Output of a DFT surrogate for real and hypothetical materials

ML-DFT (r2SCAN) run on In3NiTe4 (R-3m) finished: unscreened plasma frequency ωp from the r²SCAN functional = 3.00 eV
ML-r2SCAN+rVV10 run on AuGaSi (Pnma) finished: modulus of elasticity in shear = 24.7 GPa
ML-r2SCAN+rVV10 run on ML BiOCl/ZrSiS interface finished: unrelaxed work of separation W_sep = 0.23 J m-2
ML-r2SCAN with HSE06's shift run on a-Si20Sb14Te66 (remark: a learned potential made the glass; this method failed a lab check) finished: estimated E_Tauc = 1.00 eV
ML-DFT (r2SCAN) run on Ni8SbTeSe7 (Cm) finished: ΔEf = -0.28 eV/atom
ML-r2SCAN+rVV10 run on I4/mmm In(110) on Cmcm Ta3N5(110) (remark: this method failed a lab check) finished: interface separation energy = 0.92 J m-2
ML-DFT (r2SCAN) run on amorphous Al75C25 oxynitride with 32% N (remark: a learned potential made the glass) finished: DC dielectric constant = 8.8
ML-DFT (r2SCAN) run on Sr2Ga2GeO7 (P-421m), temperature: 300 finished: average LTC at room temperature excluding isotope scattering, from r2SCAN Boltzmann transport calculations = 1.86 W/(m K)
ML-DFT (r2SCAN) run on a-Si0.89Mg0.07Sc0.04O1.389N0.347 (remark: a learned potential made the glass) finished: estimated band gap including tail states = 3.56 eV
ML-DFT (r2SCAN) run on CrIrSe4 (P21/c) finished: intraband plasma frequency = 1.90 eV
ML-r2SCAN+U run on Y2As2O7 (P-1), at 300 K finished: isotope-pure lattice thermal conductivity (LTC) = 2.15 W/(m K)
ML-DFT-PBEsol run on BaZnGa6 (P4/mmm) finished: electrical resistivity at 300 K = 18.6 μΩ-cm
ML-r2SCAN+rVV10 run on amorphous 85.7ZnO-14.3La2O3 (mol%) (remark: a learned potential made the glass) finished: E = 80 GPa
ML-r2SCAN with HSE06's shift run on amorphous W76B24 oxynitride with 26% N (remark: a learned potential made the glass; this method failed a lab check) finished: estimated E_Tauc = 3.36 eV
ML-r2SCAN+rVV10 run on PNH3F5 (P21/c) finished: bulk modulus B = 17.7 GPa
ML-DFT (r2SCAN) run on Ti4Hf3SiO16 (P-42m), (210) surface plane finished: specific surface energy = 1.35 J m-2
ML-r2SCAN+rVV10 run on TiGeTe in bilayer form (remark: this method failed a lab check) finished: separation work = 0.462 J m-2
ML-DFT (r2SCAN) run on Co2GaAs (P-6m2) finished: electrical resistivity at 300 K = 17.2 μΩ-cm
ML-r2SCAN on a learned potential's paths run on Zn2CSiN4 (I-4), migration of the Zn vacancy, ion charge: 2, path: the easiest finished: diffusion barrier = 0.85 eV
ML-r2SCAN with HSE06 band edges run on WB2/Si (111) Schottky contact (remark: this method failed a lab check) finished: n-SBH = 0.59 eV
ML-hybrid DFT (HSE06) run on CsRbScNbSe2S2 (P-1) finished: estimated band gap Eg = 0.89 eV
ML-DFT (r2SCAN) run on Mg2NiZn5 (P4/mmm) finished: bulk modulus B = 83 GPa
ML-r2SCAN+rVV10 with HSE06 band edges run on Bi2Te3 (0001) on Ca4P2O (001) finished: VBM of Bi2Te3 relative to Ca4P2O = -0.40 eV
ML-DFT (r2SCAN) run on HfZr2GaMo (P4mm) finished: ΔEf = -0.25 eV/atom
ML-DFT (r2SCAN) run on RbAm(SO4)2 (P-1) finished: hole eff. mass = 25.3 m0
ML-r2SCAN, quasi-harmonic to first order run on Li2TaTlSbNO9 (P212121) finished: mean linear thermal expansion coefficient at room temperature from r2SCAN = 17.8 10⁻⁶/K
ML-r2SCAN+rVV10 run on Hf2Si (211)/Bi4Ge3O12 (110) stack (remark: this method failed a lab check) finished: interface separation energy = 3.16 J m-2
ML-r2SCAN with hybrid band edges run on a-SnO2/GaSb interface (remark: a learned potential made the glass; this method failed a lab check) finished: electron barrier height = -0.96 eV
ML-RPBE run on Hf2CAs (R-3m), (10-14) surface finished: ΔE_O (RPBE) = -0.44 eV
ML-DFT (r2SCAN) run on CaMg3Pt2In2 (P3m1) finished: ΔEf = -0.67 eV/atom
ML-hybrid DFT (HSE06) run on amorphous Si90Ti6Y4 oxynitride with 6% N (remark: a learned potential made the glass) finished: estimated band gap including tail states = 4.19 eV
ML-r2SCAN+rVV10 with HSE06 band edges run on PtO2 (110) on AlAs (110) finished: VBM of PtO2 relative to AlAs = -0.37 eV